Surrogate-model predictions

{"formula": "baddeleyite-type HfO2", "case": "one Na atom in place of a host Hf atom directly beside interstitial N", "xc": "surrogate HSE06", "remark": "shallow levels aren't counted", "ε(-1/-2) − E_V [eV]": 2.81}